Within ML-r2SCAN+rVV10, amorphous Si0.84Na0.16O0.557N0.802 (remark: a learned potential made the glass) is found to have an elastic modulus (E) of 146 GPa.
amorphous Si88Ti12 oxide was studied in ML-r2SCAN meta-GGA (remark: a learned potential made the glass), where its predicted Eg including tail states equals 4.03 eV.
Within ML-r2SCAN+rVV10, Na(110) bonded to B-terminated MgB2(0001) (remark: this method failed a lab check) is found to have a work of separation W_sep of 2.27 J/m².
Within ML-r2SCAN+rVV10, a film of InAs(110) on BaCu2O2(001), coincidence cell 2 (remark: this method failed a lab check) is found to have a work of separation W_sep of 0.88 J/m².
Within ML-r2SCAN+rVV10, AsS5Cl in No. 1 is found to have a hole effective mass mh* of 1.84 m_0.
Within ML-r2SCAN meta-GGA, crystalline Nb3YN4/amorphous Al2O3 (remark: a learned potential made the glass) is found to have an unrelaxed work of adhesion of 1.56 J/m².
the AuGa2/Si(110) interface, with interfacial In was studied in ML-r2SCAN with HSE06 band edges (remark: this method failed a lab check), where its electron barrier height equals 0.71 eV.
Within an ML model of a dielectric-dependent hybrid + SOC, Sr0.5Pb0.5HfO3/SrHf0.75Sn0.25O3 on a (001) Sr0.5Pb0.5TiO3 substrate (remark: this method failed a lab check) is found to have a VBO (Sr0.5Pb0.5HfO3 − SrHf0.75Sn0.25O3) of 1.41 eV.
monolayer PtSe2 on Cu3Au(111) was studied in ML-r2SCAN+rVV10, where its rigid work of separation equals 1.06 J/m².
Within ML-r2SCAN+rVV10, P63/mmc Ho(0001) on R-3m Bi2GeTe4(0001) (remark: this method failed a lab check) is found to have a work of separation W_sep of 2.02 J/m².
Within ML-r2SCAN and r2SCAN+rVV10, AgGa2AsTe2 in No. 119 is found to have a low-frequency dielectric constant of 13.3.
Within ML-r2SCAN meta-GGA, the Na/N-terminated diamond(110) interface is found to have a specific interfacial energy of 4.74 J/m².
Ni3Zn2 in No. 166 was studied in ML-r2SCAN meta-GGA, where its formation energy per atom equals -0.12 eV atom⁻¹.
the VSn2/O-terminated diamond(001) interface was studied in ML-r2SCAN with HSE06 band edges (remark: this method failed a lab check), where its electron barrier height equals 3.29 eV.
Within ML-r2SCAN meta-GGA, a neutral O vacancy in SrMoO4 in P-43m (O-rich) is found to have an energy of formation of 5.25 eV.
Within ML-r2SCAN meta-GGA, beryllium sulfide in No. 136 is found to have an electron effective mass of 0.44 m_0.